Calculated results with some random noise added

Task: estimate the approximate DFT-HSE06 result for the complex formed by C at the N position and Si at the Ga position (CN–SiGa) in wurtzite GaN [P63mc, hexagonal].
Answer: pairing energy (neutral pair from neutral constituents, > 0 is attractive) 3.25 eV

Q: What does approximate DFT-HSE06 give for the complex formed by B at the Si position and a Si-on-Hf antisite defect (BSi–SiHf) in HfSiO4 [I41/amd, tetragonal] (remark: the host may rearrange around B_Si–Si_Hf(+2); the host may rearrange around Si_Hf(+2))?
A: The pairing energy (Fermi level at the valence band maximum, > 0 is attractive) is 0.46 eV.

Task: estimate the approximate DFT-HSE06 result for the complex formed by Al at the Ga position and a Zn-on-Ga antisite defect (AlGa–ZnGa) in ZnGaInO4 [P2/m, monoclinic] (an ordered alloy).
Answer: pairing energy (neutral pair from neutral constituents, > 0 is attractive) 0.01 eV

Q: What does approximate DFT-HSE06 give for the complex formed by substitutional Al and a Co interstitial (Al_Si–Co_i) in diamond cubic Si?
A: The pairing energy (Al_Si^{1-} + Co_i^{1+} -> (Al_Si-Co_i)^{0}, > 0 is attractive) is 1.28 eV.

Task: estimate the approximate DFT-HSE06 result for the complex formed by In at the Ga position and a Ga self-interstitial (In_Ga–Ga_i) in β-Ga2O3 [C2/m, monoclinic].
Answer: pairing energy (In_Ga^{0} + Ga_i^{3+} -> (In_Ga-Ga_i)^{3+}, > 0 is attractive) -0.14 eV

Q: What does approximate DFT-HSE06 give for the complex formed by Ti at the Al position and Zn at the Al position (TiAl–ZnAl) in α-Al2O3?
A: The pairing energy (Ti_Al^{1+} + Zn_Al^{1+} -> (Ti_Al-Zn_Al)^{2+}, > 0 is attractive) is -0.57 eV.

Q: What does approximate DFT-HSE06 give for the complex formed by C at the B position and O at the N position (CB–ON) in h-BN?
A: The pairing energy (Fermi level in the middle of the gap, > 0 is attractive) is -1.19 eV.

Task: estimate the approximate DFT-HSE06 result for Ge on Zr's site next to Ge on Zr's site in monoclinic ZrO2 [P21/c].
Answer: pairing energy (Fermi level at the conduction band minimum, > 0 is attractive) -0.61 eV

Task: estimate the approximate DFT-HSE06 result for Mg on Si's site next to Si on N's site in beta-Si3N4 [P63/m].
Answer: pairing energy (Mg_Si^{0} + Si_N^{2+} + h⁺ -> (Mg_Si-Si_N)^{3+}, > 0 is attractive) 8.92 eV

Task: estimate the approximate DFT-HSE06 result for As on Si's site next to Mg on Si's site in α-quartz SiO2 [P3221] (remark: the host may rearrange around As_Si–Mg_Si(+1); the host may rearrange around Mg_Si(0)).
Answer: pairing energy (As_Si^{1+} + Mg_Si^{0} -> (As_Si-Mg_Si)^{1+}, > 0 is attractive) 0.87 eV

Q: What does approximate DFT-HSE06 give for the complex formed by a missing Hf atom and a H interstitial (v_Hf–H_i) in o-HfO2 [Pca21, orthorhombic] (remark: v_Hf can rearrange into a lower defect)?
A: The pairing energy (v_Hf^{2-} + H_i^{1+} -> (v_Hf-H_i)^{1-}, > 0 is attractive) is 1.72 eV.

Task: estimate the approximate DFT-HSE06 result for Zr on In's site next to a vacancy of In in bixbyite In2O3 [Ia-3].
Answer: pairing energy (Zr_In^{1+} + v_In^{3-} -> (Zr_In-v_In)^{2-}, > 0 is attractive) 1.63 eV

Q: What does approximate DFT-HSE06 give for B on C's site next to interstitial F in 4H-SiC [P63mc]?
A: The pairing energy (B_C^{0} + F_i^{1+} -> (B_C-F_i)^{1+}, > 0 is attractive) is 2.51 eV.

Task: estimate the approximate DFT-HSE06 result for N on O's site next to a vacancy of O in anatase TiO2 [I41/amd] (remark: N_O–v_O(+7) may not be converged; a level of N_O–v_O may be missing).
Answer: pairing energy (N_O^{5+} + v_O^{2+} -> (N_O-v_O)^{7+}, > 0 is attractive) -0.17 eV

Q: What does approximate DFT-HSE06 give for Si on Hf's site next to Si on Hf's site in HfZrO4 [Pc] (an ordered alloy)?
A: The pairing energy (Fermi level in the middle of the gap, > 0 is attractive) is 0.72 eV.

Task: estimate the approximate DFT-HSE06 result for Si on Al's site next to a vacancy of N in wurtzite AlN [P63mc] (remark: Si_Al–v_N(-4) may not be converged).
Answer: pairing energy (Si_Al^{1-} + v_N^{2-} + e⁻ -> (Si_Al-v_N)^{4-}, > 0 is attractive) 2.52 eV

Task: estimate the approximate DFT-HSE06 result for the complex formed by As at the Ge position and a missing O atom (AsGe–VO) in rutile GeO2.
Answer: pairing energy (Fermi level at the conduction band minimum, > 0 is attractive) 1.04 eV

Q: What does approximate DFT-HSE06 give for the complex formed by Y at the Ca position and a F self-interstitial (Y_Ca–F_i) in alpha-CaF2 (remark: the host may rearrange around Y_Ca–F_i(-2); the host may rearrange around Y_Ca(-1))?
A: The pairing energy (Fermi level at the conduction band minimum, > 0 is attractive) is 0.3 eV.

Task: estimate the approximate DFT-HSE06 result for the complex formed by Ga at the Cd position and a H interstitial (Ga_Cd–H_i) in zincblende CdTe.
Answer: pairing energy (Ga_Cd^{1+} + H_i^{1+} -> (Ga_Cd-H_i)^{2+}, > 0 is attractive) -0.34 eV

Q: What does approximate DFT-HSE06 give for the complex formed by a Ga-on-As antisite defect and a Ga-on-As antisite defect (GaAs–GaAs) in cubic GaAs?
A: The pairing energy (neutral pair from neutral constituents, > 0 is attractive) is 0.3 eV.

Task: estimate the approximate DFT-HSE06 result for the complex formed by a P-on-In antisite defect and Si at the In position (PIn–SiIn) in zincblende InP [F-43m, cubic].
Answer: pairing energy (P_In^{0} + Si_In^{1+} -> (P_In-Si_In)^{1+}, > 0 is attractive) 0.43 eV

Task: estimate the approximate DFT-HSE06 result for the complex formed by O at the As position and a missing Al atom (OAs–VAl) in zincblende AlAs (remark: v_Al can rearrange into a lower defect).
Answer: pairing energy (O_As^{1+} + v_Al^{0} -> (O_As-v_Al)^{1+}, > 0 is attractive) 0.96 eV

Q: What does approximate DFT-HSE06 give for Al on C's site next to P on C's site in C [Fd-3m]?
A: The pairing energy (Al_C^{0} + P_C^{1+} -> (Al_C-P_C)^{1+}, > 0 is attractive) is -0.72 eV.